| Compound | Space group | Case | Functional | Remark | Result |
|---|---|---|---|---|---|
| amorphous Si71Al17Zr12 oxide | - | - | ML-r²SCAN+rVV10 | a learned potential made the glass | Young's modulus (Y) 72 GPa |
| Al0.25Ga0.75As0.5625Sb0.4375/In0.25Al0.75As0.875Sb0.125 heterojunction, coherently strained to (001)-oriented InP | - | - | ML-HSE06 + spin-orbit coupling | this method failed a lab check | electron barrier from Al0.25Ga0.75As0.5625Sb0.4375 into In0.25Al0.75As0.875Sb0.125 0.16 eV |
| Rb2InGaF6 | R3 | - | ML-hybrid DFT (HSE06) | - | estimated band-gap energy 4.84 eV |
| K2Mg3Nb2Si2S8 | C2/c | - | ML-hybrid DFT (HSE06) | - | ε∞ 6.74 |
| SnTe (tin(II) telluride) | Pnma | Sn(i), optimal growth conditions for forming the defect | ML-r²SCAN+rVV10 with HSE06 band edges | further charges may be stable | energy of defect formation with the Fermi level at the gap centre 1.91 eV |
| nickel ditelluride (0001) deposited on gallium germanium telluride (0001) | - | - | ML-r²SCAN+rVV10 | this method failed a lab check | ideal work of separation (W_sep) 0.30 J m-2 |
| MgZn2O3 | Cmc21 | (100) surface, from the bulk band edges | ML-hybrid DFT (HSE06) | - | ionization potential 7.17 eV |
| SnNi8Sc3 | R3m | - | ML-DFT (PBEsol) | - | bulk elastic modulus 166 GPa |
| NaDyBi2Sb2Te8 | P-1 | temperature: 300 | ML-DFT (r2SCAN) | - | r2SCAN-BTE orientationally averaged lattice thermal conductivity at 300 K in the isotopically pure limit 0.71 W/mK |
| β-Al1.25In0.25Ga0.5O3/β-AlIn0.25Ga0.75O3 on β-Ga2O3(−201) | - | - | an ML model of a dielectric-dependent hybrid + spin-orbit coupling | this method failed a lab check | electron barrier from β-Al1.25In0.25Ga0.5O3 into β-AlIn0.25Ga0.75O3 -0.14 eV |
| InxGa1−xAs (x = 0.4375)/InxAl1−xP (x = 0.75) heterojunction, coherently strained to (110)-oriented InP | - | - | ML-HSE06 + spin-orbit coupling | this method failed a lab check | hole barrier from In0.4375Ga0.5625As into In0.75Al0.25P 0.52 eV |
| C15H19NO4 | P-1 | - | ML-r²SCAN+rVV10 | - | effective hole mass 10.6 mₑ |
| In2Ti2MgF16 | P-1 | 300 K | ML-r²SCAN+U | - | isotope-pure lattice thermal conductivity (LTC) 1.95 W/mK |
| gallium arsenide/AlAs1−xSbx (x = 0.625) heterojunction, coherently strained to (001)-oriented InP | - | - | ML-HSE06 + spin-orbit coupling | this method failed a lab check | hole barrier from GaAs into AlAs0.375Sb0.625 0.06 eV |
| Lu3GeLi8O24 | P1 | - | ML-hybrid DFT (HSE06) | - | formation energy -1.44 eV per atom |
| AuRh2BaGe | I4mm | - | ML-hybrid DFT (HSE06) | - | estimated band-gap energy 0.00 eV |
| V2Zn6O9 | P-1 | (113)-oriented surface | ML-DFT (r2SCAN) | - | ionization potential 3.93 eV |
| PrInO3 (praseodymium indate) | Pnma | Cl(O), optimal growth conditions for forming the defect | ML-r²SCAN with HSE06 band edges | further charges may be stable | energy of defect formation with the Fermi level at the gap centre 1.66 eV |
| Sc3ZrPt2 | Pmc21 | (010) surface | ML-DFT (r2SCAN) | - | work function 3.28 eV |
| diniobium carbide (100)/ScAlN2 (110) [wurtzite (10-10)] Schottky contact | - | - | ML-r²SCAN+rVV10 with HSE06 band edges | this method failed a lab check | ΦBn 1.48 eV |
| glassy MgYLaSiOx (Mg:Y:La:Si = 35:29:22:14) | - | - | ML-DFT (r2SCAN) | a learned potential made the glass | estimated band gap (tail states included) 4.04 eV |
| GaInTeO2 | P21/m | V(O)^×, O-rich growth conditions | ML-DFT (r2SCAN) | - | E_f 3.73 eV |
| Ta2Zr6O17 | Ima2 | O vacancy migration, ion charge: 2, path: the easiest | ML-r²SCAN on a learned potential's paths | - | migration barrier Em 0.68 eV |
| LaAsTe (001) on yttrium orthoferrite (001) | - | - | ML-r²SCAN+rVV10 with HSE06 band edges | - | hole barrier from LaAsTe into YFeO3 2.68 eV |